Rough figures, taken from calculations and perturbed at random.

For the E_mig within the (0 0 1) plane of arsenic hopping between interstitial positions in wurtzite gallium nitride (charge state -1) (remark: In r2SCAN a form with the displaced host atom further from the guest, or the host further rearranged, lies up to 0.3 eV below the lowest compact form), approximate HSE06 yields about 2.0 eV.
The approximate HSE06 number for the E_mig within the (0 0 1) plane of germanium hopping between interstitial positions in bulk 2H-tungsten diselenide (charge state 0, unpaired electrons: 2) (remark: r2SCAN's barrier changed by -0.14 eV from the smaller supercell to the larger, so it may not be converged in the cell's size; If the spin changes on the way, to 0 unpaired electrons, the barrier in r2SCAN could be as low as 0.63 eV; If the spin changes on the way, to 0 unpaired electrons, the barrier in HSE06 could be as low as 0.56 eV) is 0.7 eV.
The approximate r²SCAN value of the migration barrier in all three dimensions for zirconium hopping between interstitial positions in zinc-blende cadmium telluride (charge state +4) is about 1.38 eV.
Q: What is the approximate r²SCAN migration barrier in all three dimensions for oxygen hopping between interstitial positions in diamond-cubic germanium (charge state 0) (remark: At the highest saddle the closed shell isn't the lowest electronic state)? A: 2.08 eV.
For the migration barrier in all three dimensions for Cr migration by the vacancy mechanism in W (Im-3m, bcc, on W's site, paired with a vacancy of W) (remark: The final single points moved r2SCAN's barrier by +0.25 eV, so it depends on the k-points, or on which electronic state a run finds), the approximate r²SCAN value is 2.3 eV.
The predicted migration barrier along [0 1 0] for Ni migration by the interstitial mechanism in Ga2O3 (C2/m, β-phase, charge +2, unpaired electrons: 2), using approximate r²SCAN, is 0.08 eV.
For aluminum-vacancy-assisted migration of aluminum-site calcium in θ-alumina (charge state -4) (remark: r2SCAN's barrier changed by +0.33 eV from the smaller supercell to the larger, so it may not be converged in the cell's size), approximate r²SCAN gives the migration barrier along [0 1 0] as about 3.22 eV.
We report the approximate HSE06 migration barrier in all three dimensions for silicon hopping between interstitial positions in zinc-blende ZnS (charge state 0) (remark: At the highest saddle the closed shell isn't the lowest electronic state) as about 1.18 eV.
The approximate HSE06 functional places the E_mig within the (0 0 1) plane for indium hopping between interstitial positions in wurtzite beryllium oxide (charge state +3) (remark: In r2SCAN a form with the displaced host atom further from the guest, or the host further rearranged, lies up to 0.2 eV below the lowest compact form) at 2.30 eV.
For the E_mig within the (0 0 1) plane of platinum hopping between interstitial positions in wurtzite beryllium oxide (charge state 0), approximate HSE06 yields about 1.5 eV.
Approximate r²SCAN | silicon-vacancy-assisted migration of silicon-site arsenic in diamond-cubic silicon (charge state 0, unpaired electrons: 1) | migration barrier in all three dimensions | 1.0 eV
Evaluating the migration barrier in all three dimensions for chlorine hopping between interstitial positions in zinc-blende aluminum arsenide (charge state +1) with approximate HSE06 gives 1.6 eV.
Approximate HSE06 migration barrier in all three dimensions for Ti migration by the interstitial mechanism in MgO (Fm-3m, rock-salt, charge +4) (remark: In r2SCAN another form that isn't compact lies up to 0.3 eV below the one that the barrier counts from): 2.3 eV.
Evaluating the migration barrier in all three dimensions for vanadium hopping between interstitial positions in zinc-blende gallium antimonide (charge state +1, unpaired electrons: 4) (remark: In r2SCAN, at the lowest form, a mostly filled level lies 0.12 eV above the host's conduction edge, so with that method's gap the defect may not hold this charge there) with approximate r²SCAN gives 0.76 eV.
The short answer is that the approximate HSE06 migration barrier in all three dimensions for carbon hopping between interstitial positions in rhombohedral lithium tantalate (charge state -2) (remark: The lowest form's or the saddle's largest moves, in the smaller cell and then in HSE06, add up to over 0.8 Å, so HSE06's value is less sure) is about 1.20 eV.
The entry for N migration by the vacancy mechanism in ZnS (F-43m, zinc-blende, on S's site, paired with a vacancy of S, charge +1) records the approximate HSE06 migration barrier in all three dimensions as 2.8 eV.
